| formula | theory | remark | work of separation [J/m2] |
|---|---|---|---|
| La(111) on Ni2B(101) (CuAl2 structure) | ML-r²SCAN+rVV10 | this method failed a lab check | 3.59 |